The Pd–Bi antisite pair in intermetallic Pd12InBi3 (P-3m1, no. 164) (charge: 0) was studied in ML-r2SCAN, where its antisite pair formation energy (nearby sites) equals 1.48 eV.